# Approximate values from a learned model for possibly hypothetical materials (not simulated directly)

We ran ML-r²SCAN on the (0001) surface plane of hexagonal Ti7C6Te (P63/mmc) and found that its work function is 4.7 eV.